# Machine-learning estimates for materials that may not exist (not simulated directly)

rhombohedral CaTi(SO4)3 (No. 161)
functional: ML-DFT (r2SCAN)
phonon free energy F_ph(600 K): -7 meV atom⁻¹

monoclinic Ba2RhNbSe6 (No. 9)
functional: ML-r2SCAN+U
phonon free energy F_ph(600 K): -202 meV atom⁻¹

tetragonal SrGa2SnN4 (No. 121)
functional: ML-DFT (r2SCAN)
phonon free energy F_ph(600 K): -55 meV atom⁻¹

monoclinic K4BeCd3Te6 (No. 12)
functional: ML-r2SCAN+rVV10
phonon free energy F_ph(600 K): -231 meV atom⁻¹

trigonal TaNb2Se2S4 (No. 156)
functional: ML-r2SCAN+rVV10
phonon free energy F_ph(600 K): -117 meV atom⁻¹

monoclinic Sr9Ti12ZnGe8O50 (No. 8)
functional: ML-DFT (r2SCAN)
phonon free energy F_ph(600 K): -41 meV atom⁻¹

cubic HfZn (No. 221)
functional: ML-DFT (r2SCAN)
phonon free energy F_ph(600 K): -189 meV atom⁻¹

KBa3O2 (P-3m1)
functional: ML-DFT (r2SCAN)
phonon free energy F_ph(600 K): -214 meV atom⁻¹

orthorhombic Sr5Ru2O10 (No. 20)
functional: ML-DFT (r2SCAN)
phonon free energy F_ph(600 K): -83 meV atom⁻¹

rhombohedral ordered ScSe0.5S0.5 (No. 166)
functional: ML-r2SCAN+rVV10
phonon free energy F_ph(600 K): -126 meV atom⁻¹

monoclinic VAs4 (No. 12)
functional: ML-DFT (r2SCAN)
phonon free energy F_ph(600 K): -141 meV atom⁻¹

cubic BeIn5S8 (No. 216)
functional: ML-DFT (r2SCAN)
phonon free energy F_ph(600 K): -144 meV atom⁻¹

monoclinic CaAsF5 (No. 14)
functional: ML-DFT (r2SCAN)
phonon free energy F_ph(600 K): -102 meV atom⁻¹

monoclinic Ga2Ir4O9 (No. 15)
functional: ML-r2SCAN+U
phonon free energy F_ph(600 K): -32 meV atom⁻¹

monoclinic germanium monoxide (No. 11)
functional: ML-r2SCAN+rVV10
phonon free energy F_ph(600 K): -81 meV atom⁻¹

LaPS (Fdd2)
functional: ML-DFT (r2SCAN)
phonon free energy F_ph(600 K): -135 meV atom⁻¹